Machine-learning estimates, not calculations

ML-predicted r²SCAN+rVV10 predicts that palmierite-type Ba3P2O8(0001) grown on α-Li2O(111) has a work of separation per unit area of 0.5 J m-2.
ML-predicted r²SCAN+rVV10 predicts that hexagonal close-packed Os(0001) grown on orthorhombic Sr2PdO3(001) (remark: this method failed a lab check: work of separation) has a work of separation per unit area of 0.9 J m-2.
ML-predicted r²SCAN+rVV10 gives Pd(001) on top of tetragonal zirconia-structured HfO2(101) (remark: this method failed a lab check: a work of adhesion's change between two substrates) an interface separation energy of 1.4 J m-2.